Estimates for ideal, clean interfaces

Compound  Functional  Remark  Work of separation [J/m²]
P63/mmc Ti(0001) on Fd-3m Ge(110)  ML-r2SCAN+rVV10  this method failed a lab check: work of separation  3.3
titanium aluminide (101) coating on zinc blende-type silicon carbide (110)  ML-r2SCAN+rVV10  this method failed its lab check  3.5
cubic ZrRh3(110) on ZrSi2-type hafnium digermanide (010)  ML-r2SCAN+rVV10  -  4.7
Cmcm ZrSi2(010) on Fd-3m LaNi2(111)  ML-r2SCAN+rVV10  -  3.2
cubic thorium mononitride (100) on orthorhombic hafnium disilicide (010)  ML-r2SCAN+rVV10  -  3.9
cubic cobalt aluminide (110) on monoclinic Bi2In4S9(100)  ML-r2SCAN+rVV10  this method failed a lab check: work of separation  1.2
Fm-3m Cu(111) on P-3m1 ZrS2(0001)  ML-r2SCAN+rVV10  this method failed a lab check: work of separation  0.9
Pm-3m YB6(111) on P-6m2 NbN(10-11)  ML-r2SCAN+rVV10  -  2.7
PbFCl-type calcium hydride bromide (001) on orthorhombic magnesium germanium nitride (010)  ML-r2SCAN+rVV10  -  0.5
tetragonal Mo3B2(110) on monoclinic indium tantalate (110)  ML-r2SCAN+rVV10  this method failed a lab check: work of separation  2.3
orthorhombic ditungsten carbide (010) on tetragonal Nb4O5(100)  ML-r2SCAN+rVV10  -  4.4
Pnma SrRuO3(010) on I41/a BaWO4(001)  ML-r2SCAN+rVV10  this method failed a lab check: work of separation  1.5